At the ML-DFT-r2SCAN level, Ho2O2(TeO4) (C2/c) shows a hole density-of-states effective mass of 6.3 m₀. At the ML-r2SCAN+U level, Ag5Co5Ge3F24 (P1, #1) shows a hole density-of-states effective mass of 12.3 m₀. According to ML-DFT-r2SCAN, LaCrPoO6 (P-31c) has a hole density-of-states effective mass of 9.8 m₀. According to ML-DFT-r2SCAN, ordered Hf0.5Ti1.5Sn3O10 (Cmmm, #65) has a hole density-of-states effective mass of 1.57 m₀. According to ML-DFT-r2SCAN, SrV2O6 (P21/c) has a hole density-of-states effective mass of 6.9 m₀. According to ML-r2SCAN+rVV10, Bi2LaK3Se6 (C2/m, #12) has a hole density-of-states effective mass of 4.7 m₀. At the ML-DFT-r2SCAN level, ordered YAgSe0.5S1.5 (Cm, #8) shows a hole density-of-states effective mass of 0.67 m₀. According to ML-r2SCAN+rVV10, B9H18N2O2 (P-1) has a hole density-of-states effective mass of 9.6 m₀.